Properties predicted by machine learning for materials that may not exist

Calculations on monoclinic Ca2ZnCu6 [No. 12] with ML-r2SCAN meta-GGA yield a reflectivity for light of wavelength 450 nm of 57 %. With ML-r2SCAN meta-GGA, we obtain for tetragonal Ag2Rh4Sn3Bi [No. 115] a reflectivity for light of wavelength 450 nm of 46 %. With ML-r2SCAN meta-GGA, we obtain for Tl3BiTe [P21/m] a reflectivity for light of wavelength 450 nm of 57 %. With ML-r2SCAN meta-GGA, we obtain for rhombohedral Cs2Zn3FeF12 [No. 166] a reflectivity for light of wavelength 450 nm of 7 %. With ML-r2SCAN meta-GGA, we obtain for rhombohedral BaLiY2Zn3Rh9 [No. 166] a reflectivity for light of wavelength 450 nm of 58 %. With ML-r2SCAN meta-GGA, we obtain for monoclinic PdGa3In [No. 11] a reflectivity for light of wavelength 450 nm of 75 %. With ML-r2SCAN meta-GGA, we obtain for tetragonal VAu4Zn5 [No. 123] a reflectivity for light of wavelength 450 nm of 65 %. With ML-r2SCAN meta-GGA, we obtain for monoclinic La2Pd2Rh3 [No. 12] a reflectivity for light of wavelength 450 nm of 51 %. Calculations on CoCu4Bi2Te5Se [Pmm2] with ML-r2SCAN+rVV10 yield a reflectivity for light of wavelength 450 nm of 44 %. Calculations on hexagonal Y3Mg3NiCuTi [No. 174] with ML-r2SCAN meta-GGA yield a reflectivity for light of wavelength 450 nm of 58 %. Calculations on tetragonal ClAu2In2 [No. 139] with ML-r2SCAN meta-GGA yield a reflectivity for light of wavelength 450 nm of 53 %. With ML-r2SCAN meta-GGA, we obtain for rhombohedral Ni6As [No. 166] a reflectivity for light of wavelength 450 nm of 52 %. With ML-r2SCAN meta-GGA, we obtain for MgZr2Rh2 [P63/m] a reflectivity for light of wavelength 450 nm of 50 %. Calculations on trigonal Sr2Al3Cu2Ag2Pt2 [No. 164] with ML-r2SCAN meta-GGA yield a reflectivity for light of wavelength 450 nm of 54 %. With ML-r2SCAN meta-GGA, we obtain for Bf-titanium monoboride a reflectivity for light of wavelength 450 nm of 44 %. Calculations on orthorhombic VIr2Mg [No. 40] with ML-r2SCAN meta-GGA yield a reflectivity for light of wavelength 450 nm of 59 %. Calculations on Ti3Se2 [I4/mmm] with ML-r2SCAN+rVV10 yield a reflectivity for light of wavelength 450 nm of 39 %. Calculations on monoclinic Ba2NiAg2 [No. 12] with ML-r2SCAN meta-GGA yield a reflectivity for light of wavelength 450 nm of 49 %. Calculations on monoclinic MgNiAl3 [No. 11] with ML-r2SCAN meta-GGA yield a reflectivity for light of wavelength 450 nm of 65 %. Calculations on hexagonal CdFe6Ge [No. 187] with ML-r2SCAN meta-GGA yield a reflectivity for light of wavelength 450 nm of 53 %. With ML-r2SCAN meta-GGA, we obtain for tetragonal CoHf4Ir4 [No. 139] a reflectivity for light of wavelength 450 nm of 47 %. Calculations on orthorhombic Y4ZrSi4Ge2 [No. 47] with ML-r2SCAN meta-GGA yield a reflectivity for light of wavelength 450 nm of 48 %. Calculations on monoclinic Ta2O3 [No. 12] with ML-r2SCAN meta-GGA yield a reflectivity for light of wavelength 450 nm of 33 %. With ML-r2SCAN meta-GGA, we obtain for YScB12 [P4/mmm] a reflectivity for light of wavelength 450 nm of 31 %. Calculations on monoclinic Y12Al12Ni13Ge3 [No. 8] with ML-r2SCAN meta-GGA yield a reflectivity for light of wavelength 450 nm of 49 %. With ML-r2SCAN meta-GGA, we obtain for hexagonal In2OsAl3 [No. 194] a reflectivity for light of wavelength 450 nm of 55 %. With ML-r2SCAN+rVV10, we obtain for tetragonal Ba2CuAl3Sb4 [No. 115] a reflectivity for light of wavelength 450 nm of 49 %. Calculations on Ru2TiAl [I4/mmm] with ML-r2SCAN meta-GGA yield a reflectivity for light of wavelength 450 nm of 55 %. Calculations on trigonal Co15Ni3Pb [No. 147] with ML-r2SCAN meta-GGA yield a reflectivity for light of wavelength 450 nm of 62 %. Calculations on rhombohedral SrNi2Os [No. 166] with ML-r2SCAN meta-GGA yield a reflectivity for light of wavelength 450 nm of 53 %. With ML-r2SCAN meta-GGA, we obtain for Y2Pt3Al4Si2 [I-43m] a reflectivity for light of wavelength 450 nm of 43 %. Calculations on tetragonal Ti4CrRh3 [No. 123] with ML-r2SCAN meta-GGA yield a reflectivity for light of wavelength 450 nm of 49 %.